Estimates, from a fitted model

Columns: ML-estimated compression modulus [GPa]; ML-estimated Debye temperature θ_D [K]; ML-estimated thermal conductivity λ [W/(m K)]
WScBa4O8: 109 345 1.5
Y2SrPr2O7: 128 430 1.7
CuB2C2: 139 660 24
V6Sc3Cs11O25: 43.5 274 1.3
InKO2: 98 415 5.9
ZrFO [Pmmn]: 112 439 4.6
Rb2Te5: 15.4 136 0.73
Ti0.25Zn0.75C0.94: 139 499 9
Be2N: 179 1256 54
Tb4FeGa8.65Ge3.35 [No. 229]: 85 297 13
MoGd6O12: 142 392 1.8
Au2O: 79 99.1 3.8
BCsOS: 16.1 155 1.1
TmYb [No. 225]: 23.2 130 9
VHoGeO6: 144 457 4.0
Pr6Ga4Sb5Pd10: 94 223 11
Co10Rb: 110 346 25
BiRuO3 [Pnma]: 179 351 3.4
ZnBi2: 40.6 142 13
TbAg0.92Tl0.08Te2 [P-421m]: 45.9 184 0.77
Mn0.69Cr2Co0.31O4 [Fd-3m]: 204 563 6.9
BeZnO2: 171 647 20
Ca0.6Mg0.987Zn0.01Mn0.002P2.401O6 [No. 148]: 64 487 3.5
Ru4SmAs12: 133 352 3.2